Bi$_2$CaO$_4$ in C2/c, Ag$_\text{Bi}$ by ML-r²SCAN with HSE06 band edges (remark: further charges may be stable) -> transition level below conduction band (0/-1) 2.51 eV
AlAsCdSe in R3m, Mg$_\text{Al}$ by ML-r²SCAN+rVV10 with HSE06 band edges (remark: further charges may be stable) -> transition level below conduction band (0/-1) 1.92 eV
tungsten ditelluride in P6$_3$/mmc, N$_\text{Te}$ by ML-HSE06 (remark: further charges may be stable) -> transition level below conduction band (0/-1) 0.71 eV
In4Ge3O12 in P1, Sn on Ge's site by ML-r²SCAN with HSE06 band edges (remark: further charges may be stable) -> transition level below conduction band (0/-1) 0.01 eV
Cd$_{10}$Ge$_6$Hg$_3$S$_{12}$Te$_7$ in P$\bar{1}$, Vac$_\text{Cd}$ by ML-r²SCAN+rVV10 with HSE06 band edges (remark: further charges may be stable) -> transition level below conduction band (0/-1) 1.00 eV
Sr2CaSc2Tl4Se12 in R3m, Sb on Se's site by ML-HSE06 (remark: further charges may be stable) -> transition level below conduction band (0/-1) 0.52 eV
Ba3Al3As5 in R-3c, O on As's site by ML-r²SCAN+rVV10 with HSE06 band edges (remark: further charges may be stable) -> transition level below conduction band (0/-1) 0.29 eV
marcasite-type osmium ditelluride, Br$_\text{Te}$ by ML-HSE06 (remark: further charges may be stable) -> transition level below conduction band (0/-1) 0.15 eV
lithium aluminum disulfide in I$\bar{4}$2d, Al$_\text{S}$ by ML-r²SCAN with HSE06 band edges (remark: further charges may be stable) -> transition level below conduction band (0/-1) 0.99 eV
ThNI in P4/nmm, Se on I's site by ML-r²SCAN+rVV10 with HSE06 band edges (remark: further charges may be stable) -> transition level below conduction band (0/-1) 2.90 eV
Ca$_2$O$_3$Sr in P$\bar{3}$m1, N$_\text{O}$ by ML-r²SCAN with HSE06 band edges (remark: further charges may be stable) -> transition level below conduction band (0/-1) 2.54 eV
BO$_2$SeY in Cmc2$_1$, Ir$_\text{O}$ by ML-HSE06 (remark: further charges may be stable) -> transition level below conduction band (0/-1) 1.84 eV